# ML estimates for real and hypothetical materials (not calculations)

formula & symmetry & system & method & remark & result \\
\hline
monoclinic Ti$_{3}$Zr$_{2}$TaS$_{6}$ & C2/m, #12 & - & ML-r2SCAN & - & shear sound velocity 3.51 km/s \\
tetragonal MnGaRhO$_{6}$ & P4$_{2}$nm, #102 & - & ML-r2SCAN+U & - & charge-current spin polarization P$_{j}$ 100 % \\
Ba3Sc(AlO3)3 & R-3 & at 300 K & ML-r2SCAN & - & frequency at 50% cumulative lattice thermal conductivity 47.0 cm-1 \\
rhombohedral V$_{7}$Nb & R$\bar{3}$m, #166 & - & ML-r2SCAN & - & volume per atom 14.2 Å³/atom \\
monoclinic Ca$_{6}$Li$_{2}$SnTe$_{3}$ & C2/m, #12 & - & ML-r2SCAN+rVV10 & - & volume per atom 29.8 Å³/atom \\
trigonal LaTiGaO$_{5}$ & P3$_{1}$, #144 & Ti antisite on the Ga site, under the most favorable growth conditions for the defect & ML-r2SCAN with HSE06 band edges & further charges may be stable & E$_{form}$ at the VBM (q = -1) 5.26 eV \\
monoclinic MgMn$_{2}$O$_{2}$(OH)$_{4}$ & C2/c, #15 & - & ML-r2SCAN & - & lattice contribution to the permittivity ε$_{latt}$ 5.3 \\
Ti12Ga3CuNi10 & P321 & - & ML-r2SCAN & - & ε$_{2}$^inter(5 eV) 9.0 \\
tetragonal AgMnP & P4/nmm, #129 & temp. 300 K & ML-r2SCAN+rVV10 & - & median τ of heat-carrying phonons 5.8 ps \\
LiLaS2 & R-3m & - & ML-HSE06 & - & α$_{e}$ 12.8 Å³ per formula unit \\
rhombohedral MoAgAsS & R3m, #160 & - & ML-r2SCAN+rVV10 & - & zero-point energy (ZPE) 38.2 meV/atom \\
CsYMgCl6 & P312 & - & ML-HSE06 & - & estimated lowest direct energy gap with spin–orbit effects 6.68 eV \\
orthorhombic WMo$_{2}$Re & Cmmm, #65 & - & ML-r2SCAN & - & real part of the dielectric constant at a wavelength of 633 nm 3.2 \\
NaEuH3 & Pm-3m & - & ML-r2SCAN & - & logarithmic volume derivative of the magnetic moment 0.00 \\
tetragonal La$_{4}$Al$_{8}$Ir$_{4}$PdRh$_{3}$ & P4/mmm, #123 & - & ML-r2SCAN & - & longitudinal acoustic velocity 4.72 km/s \\
tetragonal FrCuF$_{3}$ & I4/mcm, #140 & temp. 300 K & ML-r2SCAN & - & c-axis lattice thermal conductivity 2.56 W m-1 K-1 \\
Sr2GaNbO6 & P-3 & - & ML-r2SCAN & - & total infrared absorption intensity 11485 km/mol \\
tetragonal NaPd$_{2}$Ag & I4/mmm, #139 & - & ML-r2SCAN & - & unscreened Drude plasma frequency ħω_p 5.25 eV \\
triclinic Gd$_{3}$CuO$_{6}$ & P$\bar{1}$, #2 & - & ML-HSE06 & - & α$_{e}$ 17.8 Å³ per formula unit \\
monoclinic La$_{3}$MgIn & C2/m, #12 & - & ML-r2SCAN & - & ε$_{2}$^inter(1 eV) 43.7 \\
cubic Sr$_{2}$BRhO$_{6}$ & Fm$\bar{3}$m, #225 & - & ML-r2SCAN & - & E$_{coh}$ per atom 5.50 eV atom⁻¹ \\
orthorhombic HfZn$_{4}$ & Imma, #74 & - & ML-r2SCAN & - & ρλ product along the best axis 13.2 ×10⁻¹⁶ Ω m² \\
rhombohedral La$_{3}$Ni$_{8}$Ag & R3m, #160 & - & ML-r2SCAN & - & C$_{12}$ 94 GPa \\
CrVOCl2 & P42/mmc & - & ML-HSE06 & - & estimated min. direct gap 2.35 eV \\